Machine-learning estimates, not calculations

Compound  Functional  Remark  Work of separation [J/m²]
Fm-3m Au(100) on F-43m TiPtSn(100)  surrogate r2SCAN+rVV10  this method failed a lab check: work of separation  2.58
Pm-3m CoAl(100) on Fm-3m ThN(111)  surrogate r2SCAN+rVV10  -  4.99